Estimates, from a fitted model

Columns: ML-estimated band gap [eV]; ML-estimated bulk modulus [GPa]; ML-estimated enthalpy of formation ΔH_f [eV/atom]
SiNF (R3̄m, no. 166) | 6.53 63 -2.2
BaGa₂SnS₆ | 2.88 38.1 -1.2
MgGaSP | 2.90 71 -1.0
V₂BiGd₃O₁₁ | 3.11 119 -3.0
Sr₃Bi(VO₄)₃ | 2.64 74 -2.7
HgO₀.₇₅S₀.₂₅ | 1.99 40.8 -0.51
Ca₀.₉₄Mg₀.₀₆HfO₃ | 6.11 165 -3.7
Zn₀.₈Ni₀.₂S₂ | 1.85 65 -0.56
Fe₂Hg₃PSe₅ | 1.22 35.2 -0.28
Ho₃CuSiS₇ | 2.56 79 -1.7
Na₂ZnSi₀.₄Sn₁.₆S₆ | 2.91 24.6 -0.9
ordered Al₀.₅Ga₀.₅Se₂Tl | 1.72 29.7 -0.73
Cd₀.₇₆Ga₀.₈Sb₀.₂₄Te₀.₂ | 0.50 50 -0.16
Hg₀.₈₂Cd₀.₁₈Se | 0.53 53 -0.30
SrMg(TiO₃)₂ | 3.38 171 -3.4
CsYbCuBr₃Cl₃ | 2.29 13.8 -1.7
NaSnSb | 0.38 25.9 -0.29
K₄SiSe₄ | 2.86 17.8 -1.3
CaRhI₃Br₂ | 1.68 14.9 -1.0
Zr₂TlSbS₆ | 1.49 29.2 -1.2
La₃YTm₂Se₆S₃ | 1.68 67 -2.3
NbN₂O | 1.77 177 -1.2
Hg₃AsSe₄Cl | 2.15 29.4 -0.32
Ca₂Sb₂Se₃O₂ | 1.43 44.1 -1.6
La₁.₆₈Bi₀.₃₂S₃ | 1.83 71 -2.1
Li0.15Ag0.35SnPb1.75S4 | 1.46 38.0 -0.51
La₂CaPtO₆ | 2.31 140 -2.8
Cu₁₀Fe₂Sb₄Te₁₃ | 0.42 43.9 -0.15
SbORh | 1.26 174 -1.1
La₀.₉₆Nd₀.₀₅Fe₀.₉₅O₃ | 2.15 170 -2.9
Tl0.8Rb0.2In3S5 | 2.09 41.6 -0.74
CdS₀.₁Te₀.₉ | 1.45 43.3 -0.53